formula, space group, theory, phonon free energy at 200 K [meV atom⁻¹]
Ti6Al2O13, C2/m, ML-r2SCAN+U, 69.3
InRaGeH, P3m1, ML-r2SCAN meta-GGA, 27.9
Zr2Rh2Pr, I4/mmm, ML-r2SCAN meta-GGA, -7.2
vacancy-ordered double perovskite Cs2TeI6, -, ML-r2SCAN+rVV10, -45.6
SrY2Te4, Pnma, ML-r2SCAN+rVV10, -17.5
CaSiAs2S6, R-3, ML-r2SCAN meta-GGA, 21.8
Zr4Ca6Sr2K8Te5S15, P-1, ML-r2SCAN meta-GGA, 4.4
MnAg2GeSe2Te2, C2, ML-r2SCAN meta-GGA, -17.1
LiMnSe2, Pbcn, ML-r2SCAN+rVV10, 5.8
Zn3Mn3Hf6Na2O22, P2_1, ML-r2SCAN meta-GGA, 55.3
BiMnS4, C2/m, ML-r2SCAN+rVV10, 16.3
Co5V4Te5, I-4, ML-r2SCAN meta-GGA, 17.0
CuY5SeS4, Cmcm, ML-r2SCAN meta-GGA, 12.0
VHfTeP2Se15, P1, ML-r2SCAN+rVV10, -0.7
GaAgCl4, P2_1/c, ML-r2SCAN meta-GGA, -7.6
Ni3CoCrBe2, P-42m, ML-r2SCAN meta-GGA, 43.1
K3SbTe4, R3c, ML-r2SCAN+rVV10, -28.3
Al2Cu2Ce, I4/mmm, ML-r2SCAN meta-GGA, 10.7
ZnHPO3, R-3, ML-r2SCAN meta-GGA, 104.8
MgGe2O5, C2/c, ML-r2SCAN meta-GGA, 72.9
SbAlO3, Cc, ML-r2SCAN+rVV10, 63.9
CdHAsO3, R-3, ML-r2SCAN meta-GGA, 81.3
CaP, Cmcm, ML-r2SCAN meta-GGA, 22.6
BaPd2Cu2, P4/mmm, ML-r2SCAN meta-GGA, -12.8
SnAlSe2, I4/mcm, ML-r2SCAN+rVV10, -0.5
Cs2SeO4, P2_1, ML-r2SCAN meta-GGA, 24.3
CuBaF4, I4/mcm, ML-r2SCAN meta-GGA, 20.6
Fe5MnLa3O14, P321, ML-r2SCAN+U, 50.1
FeNaSe2, P3m1, ML-r2SCAN meta-GGA, -2.3
Bi2Ta2Mg6Se3O11, C2/m, ML-r2SCAN meta-GGA, 44.6
NpAs4Se12, I4_1/a, ML-r2SCAN meta-GGA, -10.3
La2P4Pd3Pb3S8, P1, ML-r2SCAN+rVV10, 9.9